Machine-learning estimates, not calculations

{"formula": "4H-SiC", "case": "nearest-neighbour pair of substitutional F on the Si site and C at an interstitial site", "xc": "ML-HSE06", "remark": "shallow levels aren't counted", "+2/+1 level, VBM-referenced [eV]": 0.33}
{"formula": "wurtzite AlN", "sg": "P63mc", "case": "one P atom in place of a host N atom with a single Sn atom replacing Al as its nearest neighbour", "xc": "ML-HSE06", "binding energy (positive if they attract) (P_N(0) + Sn_Al(+1) → P_N–Sn_Al(+1)) [eV]": 0.29}
{"formula": "crystalline InGaZnO4, with Ga and Zn ordered in rows", "case": "beryllium in place of one zinc atom paired with potassium at an indium site", "xc": "ML-predicted HSE06", "remark": "shallow levels aren't counted", "(-1/-2) level measured from the valence band maximum [eV]": 1.3}
{"formula": "Hf0.5Zr0.5O2 in hafnia's polar orthorhombic form, with Hf and Zr in alternate (001) planes", "case": "Na_i defect paired with Si substituting for Hf at nearest-neighbour distance", "xc": "surrogate HSE06", "remark": "shallow levels aren't counted", "+1/-1 thermodynamic level (from VBM) [eV]": 4.79}
{"formula": "monoclinic HfO2", "sg": "P21/c", "case": "In-on-Hf substitution with one N atom in an interstitial position as its nearest neighbour", "xc": "surrogate HSE06", "remark": "shallow levels aren't counted", "-2/-4 level below the conduction band minimum [eV]": 1.77}
{"formula": "zinc-blende ZnS", "sg": "F-43m", "case": "first-neighbour pair formed by one Ga atom in place of a host Zn atom and the Nb-on-Zn substitution", "xc": "surrogate HSE06", "binding energy for all-neutral constituents [eV]": 0.73}
{"formula": "beta-Ga2O3", "case": "W on Ga's site next to interstitial H", "xc": "ML-predicted HSE06", "pair binding energy at total charge +1 [eV]": 0.11}
{"formula": "diamond (C)", "case": "Ge_C substitution next to interstitial Cu", "xc": "surrogate HSE06", "remark": "shallow levels aren't counted", "energy of the +1/0 transition below the conduction band bottom [eV]": 1.97}
{"formula": "cuprite (Cu2O)", "case": "complex of Mg in place of one Cu atom and W at a Cu site", "xc": "estimated HSE06", "reaction energy gain for Mg_Cu(0) + W_Cu(0) → Mg_Cu–W_Cu(0) [eV]": 0.58}
{"formula": "SiGe, ordered as zinc blende (the real alloy is random)", "case": "substitutional Nb on the Ge sublattice next to a vacant Si site", "xc": "ML-predicted HSE06", "remark": "shallow levels aren't counted", "-1/-2 transition level relative to the CBM (downward) [eV]": 0.31}
{"formula": "bulk hexagonal BN", "case": "first-neighbour pair formed by interstitial H and a single Y atom replacing B", "xc": "surrogate HSE06", "binding energy for all-neutral constituents [eV]": 1.83}
{"formula": "zinc-blende GaAs", "sg": "F-43m", "case": "Zn substituting for Ga as a nearest neighbour of a single W atom replacing Ga", "xc": "estimated HSE06", "remark": "shallow levels aren't counted", "+1/0 ionization level above the VBM [eV]": 0.67}